Fm-3m Li2S(110) on F-43m CdSe(110) was studied in ML-r2SCAN+rVV10 with HSE06 band edges, where its E_c(Li2S) - E_c(CdSe) equals 2.15 eV.
monoclinic Ta11NiPa24 in C2 was studied in ML-r2SCAN, where its tensile modulus equals 122 GPa.
Within ML-r2SCAN+rVV10, C4H12GeN in P4/nmm is found to have an electron eff. mass (ab plane) of 1.26 m_e.
NiSb2Se in C2/m was studied in ML-r2SCAN, where its reflectivity (550 nm) equals 58.4 %.
orthorhombic Sr3Al6Cu5Pt2 in Fmm2 was studied in ML-r2SCAN, where its C13 equals 60 GPa.
Within ML-r2SCAN, monoclinic Fe4GaGe in P2/m is found to have an unsigned degree of spin polarisation at E_F of 25.1 %.
Within ML-r2SCAN+U, triclinic Tl3Cr4Ga3P14O50 in P-1 is found to have a paramagnetic Curie temperature θ_p of 2 K.
Within ML-r2SCAN, cubic TmNi4Au in F-43m is found to have a Poisson ratio (ν) of 0.301.
rhombohedral ordered Cd0.8Mg0.2Se in R-3m was studied in ML-r2SCAN shifted to the HSE06 gap + spin-orbit coupling, where its RI at 589 nm (polarization ⊥ c) equals 3.27.
SnTe2 in P21/c was studied in ML-r2SCAN+rVV10, where its highest long-wavelength LO phonon frequency ω_LO equals 192 cm-1.
La4CaOS6 in P63mc was studied in ML-r2SCAN, where its C44 equals 30.9 GPa.
Within ML-r2SCAN + spin-orbit coupling, tetragonal NiSr3Ti4O12 in P4/mmm is found to have a conduction-band spin splitting of 0.0 meV.